A fitted model's guesses for real and hypothetical materials

ML-r²SCAN+rVV10 shifted to the HSE06 gap predicts that K<sub>6</sub>V<sub>2</sub>C<sub>2</sub>S<sub>10</sub>O<sub>5</sub> (Pca2<sub>1</sub>, no. 29) has a photovoltaic efficiency limit of a 0.5 μm film from direct optical transitions of 7.0 %.
ML-r²SCAN+rVV10 shifted to the HSE06 gap predicts that ammonium chloroplatinate (P2<sub>1</sub>/c, no. 14) has a photovoltaic efficiency limit of a 0.5 μm film from direct optical transitions of 2.0 %.